Properties predicted by machine learning (not simulated directly).

[ML-HSE06] Na2SrCd2O4 [C2/m, monoclinic]: estimated band gap = 2.39 eV
[ML-r2SCAN] Mn3Pd2 (131) surface [C2/c, monoclinic]: vacuum work function = 4.36 eV
[ML-r²SCAN and HSE06] Li2F5 [C2/c]: ion-clamped dielectric constant = 2.56
[ML-r²SCAN+rVV10] IrF2Cl [C2/m]: estimated band gap = 1.80 eV
[ML-r2SCAN] PdPtAg (01-12) surface [P3m1, trigonal]: surface energy per unit area = 1.48 J/m2
[ML-r2SCAN] V6CrGa [Amm2, orthorhombic]: shear modulus = 58 GPa
[ML-HSE06 + spin-orbit coupling] interface of Hg0.1875Cd0.8125S0.0625Te0.9375 with Hg0.625Zn0.3125Cd0.0625Te, (001) orientation, at the in-plane lattice constant of Hg0.1875Mg0.8125Te (remark: this method failed a lab check): valence band discontinuity ΔEv (positive if higher in Hg0.1875Cd0.8125S0.0625Te0.9375) = -0.24 eV
[ML-DD-RSH-CAM] Na2Cd12S15 [P1, triclinic], S monovacancy (remark: further charges may be stable): (0/-1) acceptor level above the valence band = 2.41 eV
[ML-r²SCAN+rVV10] amorphous Ag20As4Se76 (remark: a learned potential made the glass): Young's modulus = 23.1 GPa
[ML-r2SCAN] fcc silver, Ga at infinite dilution: solution energy referenced to the solute's elemental chemical potential = -0.03 eV
[ML-r2SCAN] Ba4OF6 [P4_2/nmc, tetragonal]: high-frequency dielectric constant ε∞ (r2SCAN) = 2.40
[ML-HSE06 + spin-orbit coupling] interface of Si0.5Ge0.4375Sn0.0625 with Si, (001) orientation, at the in-plane lattice constant of Ge (remark: this method failed a lab check): valence band discontinuity ΔEv (positive if higher in Si0.5Ge0.4375Sn0.0625) = 0.25 eV
[ML-RPBE] Ba3Sr2Cu (001) surface [C2/m, monoclinic]: H adsorption energy (RPBE) = -0.51 eV
[ML-r²SCAN+rVV10] amorphous Ba22Ti14.5Al5O58.5 (remark: a learned potential made the glass): energy of formation = -3.30 eV/atom
[ML-r²SCAN+rVV10] KSrAs (0001) surface [P6_3/mmc, hexagonal]: ionization energy = 1.79 eV
[ML-HSE06] AgMg2AlSe4 [Pmn21], (010) surface, from the bulk band edges: ionization energy = 6.71 eV